Output of a DFT surrogate for possibly hypothetical materials (not calculations)

With ML-r²SCAN+rVV10 with HSE06 band edges, we obtain for P31c Si3N4(10-10) on P-4m2 InGaSb2(100) [zincblende (110)] a valence band offset ΔEv (positive if lower in InGaSb₂) of -2.0 eV.
Calculations on 1L-MoSe₂ supported on Tl (101̄0) with ML-r²SCAN+rVV10 yield an unrelaxed work of separation W_sep of 0.4 J/m^2.
Calculations on a neutral selenium monovacancy (V_Se) in Zn₂SiSe₄ (#111) (selenium-rich environment) with ML-r²SCAN+rVV10 yield a defect formation energy of 2.7 eV.
With ML-r²SCAN+rVV10, we obtain for Sr₂ScPaS₆ (#14) an estimated band gap of 2.1 eV.
With ML-r²SCAN, we obtain for melt-quenched amorphous Ge-Ga-Se-Te (26 at.% Ga, 23 at.% Se and 20 at.% Te, balance Ge) (remark: a learned potential made the glass) a static dielectric constant ε0 of 18.
Calculations on melt-quenched amorphous Te-Se-Sb (39 at.% Se and 21 at.% Sb, balance Te) with ML-r²SCAN with HSE06's shift (remark: a learned potential made the glass; this method failed a lab check) yield an estimated Tauc optical gap of 0.7 eV.
With ML-r²SCAN with HSE06's shift, we obtain for melt-quenched amorphous silicon aluminum hafnium oxide (Si₀.₅Al₀.₂₇Hf₀.₂₃O₁.₈₆₅) (remark: a learned potential made the glass; this method failed a lab check) an estimated Tauc optical gap of 6.2 eV.
Calculations on La₃SmIr₄Se₃S₉ (#160) (carriers: electrons) with ML-HSE06 with spin-orbit coupling where it matters, over all directions yield a conduction-band effective mass of 0.7 m₀.